Surrogate-model predictions for known or invented materials (not first-principles results):

BN (#194), point defect Si_{N}
functional: ML-HSE06
remark: further charges may be stable
acceptor ionization energy (0/−1): 2.95 eV

SrNi₃Ge₂ (#194)
functional: ML-r²SCAN
plasma frequency: 4.92 eV

ScGe₂TaO₈ (#119), point defect V_{Ge}, in the growth environment that most promotes this defect
functional: ML-r2SCAN with HSE06 band edges
remark: further charges may be stable
defect formation energy at mid-gap: 4.93 eV

Ba₂Y₂S₅ (#11), point defect P_{S}
functional: ML-HSE06
remark: further charges may be stable
acceptor ionization energy (0/−1): 1.12 eV

In(101) on ScPO4(100) (zircon structure)
functional: ML-r2SCAN+rVV10
remark: this method failed a lab check
interfacial work of separation: 0.41 J/m²

MgB₂/ZnS(110) metal-semiconductor junction
functional: ML-r²SCAN
interface energy per unit area: 0.45 J/m²

LiMgInS₃ (#44), point defect N_{S}
functional: ML-HSE06
remark: further charges may be stable
(+1/0) level relative to the valence band maximum: 0.66 eV

Pd7Pt5 (Cm), (010) surface
functional: ML-r2SCAN+rVV10
WF: 5.22 eV

Sr₂B₆Se₁₁ (#13)
functional: ML-r2SCAN+rVV10
low-frequency dielectric constant: 9.9

WO₃ (#14), point defect Hᵢ
functional: ML-r2SCAN with HSE06 band edges
remark: further charges may be stable
(+1/0) level relative to the valence band maximum: 3.00 eV

CaCu₆In₆ (#71)
functional: ML-r²SCAN
predicted band-gap energy: 0.00 eV

ReBe/a-HfO₂ interface
functional: ML-r²SCAN
remark: a learned potential made the glass; this method failed a lab check
effective gate work function φ_m,eff: 3.81 eV